# Learned estimates of DFT results

- PdSc6P2Te3 (space group I4/mmm): ML-r2SCAN Pugh's ratio B/G 1.8
- SiZrCr4 (space group F-43m): ML-r2SCAN Pugh's ratio B/G 1.5
- Y2Mg3Bi2IrRu4 (space group P-3): ML-r2SCAN Pugh's ratio B/G 2.4
- YHf4Pd3Rh2Pb2 (space group C2): ML-r2SCAN Pugh's ratio B/G 3.0